Approximate values from a learned model (not calculations)

Calculations on monoclinic Zr2CuAs in #11 with ML-r2SCAN+rVV10 yield a volume-normalized absorption cross section of a small nanosphere in water (700–1350 nm) of 7.5 μm²/μm³.
Calculations on BaMnSnSb in Cmcm with ML-r2SCAN+rVV10 yield a volume-normalized absorption cross section of a small nanosphere in water (700–1350 nm) of 5.7 μm²/μm³.
With ML-r2SCAN meta-GGA, we obtain for tetragonal MgPdCo2C in #123 a volume-normalized absorption cross section of a small nanosphere in water (700–1350 nm) of 4.5 μm²/μm³.
With ML-r2SCAN meta-GGA, we obtain for hexagonal Zr5Al3C2 in #194 a volume-normalized absorption cross section of a small nanosphere in water (700–1350 nm) of 6.0 μm²/μm³.
Calculations on tetragonal La2Co4AgP3 in #115 with ML-r2SCAN meta-GGA yield a volume-normalized absorption cross section of a small nanosphere in water (700–1350 nm) of 5.4 μm²/μm³.
Calculations on URuSb2 in P4/nmm with ML-r2SCAN meta-GGA yield a volume-normalized absorption cross section of a small nanosphere in water (700–1350 nm) of 4.3 μm²/μm³.
Calculations on trigonal Gd6Hf3Ni2Pd10 in #156 with ML-r2SCAN meta-GGA yield a volume-normalized absorption cross section of a small nanosphere in water (700–1350 nm) of 6.0 μm²/μm³.
With ML-r2SCAN meta-GGA, we obtain for monoclinic ZrTiZn2 in #12 a volume-normalized absorption cross section of a small nanosphere in water (700–1350 nm) of 5.0 μm²/μm³.
With ML-r2SCAN meta-GGA, we obtain for tetragonal Bi5SnSe4 in #87 a volume-normalized absorption cross section of a small nanosphere in water (700–1350 nm) of 4.1 μm²/μm³.
Calculations on Nd2IrO2 in I4/mmm with ML-r2SCAN meta-GGA yield a volume-normalized absorption cross section of a small nanosphere in water (700–1350 nm) of 12 μm²/μm³.
Calculations on tetragonal RhAu3Cu4 in #123 with ML-r2SCAN meta-GGA yield a volume-normalized absorption cross section of a small nanosphere in water (700–1350 nm) of 3.5 μm²/μm³.
With ML-r2SCAN meta-GGA, we obtain for orthorhombic Hf2Ga2N in #59 a volume-normalized absorption cross section of a small nanosphere in water (700–1350 nm) of 4.8 μm²/μm³.
Calculations on orthorhombic SrScNi2 in #38 with ML-r2SCAN meta-GGA yield a volume-normalized absorption cross section of a small nanosphere in water (700–1350 nm) of 6.3 μm²/μm³.
Calculations on orthorhombic Ni2Cu2Pt in #71 with ML-r2SCAN meta-GGA yield a volume-normalized absorption cross section of a small nanosphere in water (700–1350 nm) of 3.6 μm²/μm³.
Calculations on hexagonal Zr12As3PN4 in #189 with ML-r2SCAN meta-GGA yield a volume-normalized absorption cross section of a small nanosphere in water (700–1350 nm) of 4.7 μm²/μm³.
With ML-r2SCAN meta-GGA, we obtain for trigonal NbCr3Ga2C2 in #156 a volume-normalized absorption cross section of a small nanosphere in water (700–1350 nm) of 4.3 μm²/μm³.
Calculations on La2Sc in C2/m with ML-r2SCAN meta-GGA yield a volume-normalized absorption cross section of a small nanosphere in water (700–1350 nm) of 3.6 μm²/μm³.
With ML-r2SCAN meta-GGA, we obtain for Ba2NiCuS2 in P3 a volume-normalized absorption cross section of a small nanosphere in water (700–1350 nm) of 6.0 μm²/μm³.
Calculations on cubic LaMgAg4 in #216 with ML-r2SCAN meta-GGA yield a volume-normalized absorption cross section of a small nanosphere in water (700–1350 nm) of 4.4 μm²/μm³.
Calculations on orthorhombic Fe3IrPd2 in #65 with ML-r2SCAN meta-GGA yield a volume-normalized absorption cross section of a small nanosphere in water (700–1350 nm) of 3.8 μm²/μm³.
With ML-r2SCAN meta-GGA, we obtain for tetragonal CaLa4In15 in #123 a volume-normalized absorption cross section of a small nanosphere in water (700–1350 nm) of 3.0 μm²/μm³.
Calculations on hexagonal TiGa15Mo2Rh3 in #187 with ML-r2SCAN meta-GGA yield a volume-normalized absorption cross section of a small nanosphere in water (700–1350 nm) of 4.3 μm²/μm³.
With ML-r2SCAN meta-GGA, we obtain for tetragonal ZrScAu in #129 a volume-normalized absorption cross section of a small nanosphere in water (700–1350 nm) of 4.9 μm²/μm³.
With ML-r2SCAN meta-GGA, we obtain for orthorhombic CrPd5Pt2 in #55 a volume-normalized absorption cross section of a small nanosphere in water (700–1350 nm) of 2.7 μm²/μm³.
With ML-r2SCAN meta-GGA, we obtain for orthorhombic AgNpF in #65 a volume-normalized absorption cross section of a small nanosphere in water (700–1350 nm) of 6.7 μm²/μm³.
With ML-r2SCAN meta-GGA, we obtain for LaMg2Zn4Co4Pt2 in I4mm a volume-normalized absorption cross section of a small nanosphere in water (700–1350 nm) of 4.3 μm²/μm³.
With ML-r2SCAN meta-GGA, we obtain for orthorhombic Li2CdGe in #63 a volume-normalized absorption cross section of a small nanosphere in water (700–1350 nm) of 3.0 μm²/μm³.
With ML-r2SCAN meta-GGA, we obtain for tetragonal Ba4CaAg in #123 a volume-normalized absorption cross section of a small nanosphere in water (700–1350 nm) of 9 μm²/μm³.
With ML-r2SCAN meta-GGA, we obtain for La2CaPd2Pt7 in P4mm a volume-normalized absorption cross section of a small nanosphere in water (700–1350 nm) of 4.0 μm²/μm³.
Calculations on In2TiN2 in C2/m with ML-r2SCAN meta-GGA yield a volume-normalized absorption cross section of a small nanosphere in water (700–1350 nm) of 5.4 μm²/μm³.
Calculations on orthorhombic Y3Ni2Ge7 in #65 with ML-r2SCAN meta-GGA yield a volume-normalized absorption cross section of a small nanosphere in water (700–1350 nm) of 3.9 μm²/μm³.
With ML-r2SCAN meta-GGA, we obtain for monoclinic Lu5Rh2 in #15 a volume-normalized absorption cross section of a small nanosphere in water (700–1350 nm) of 6.0 μm²/μm³.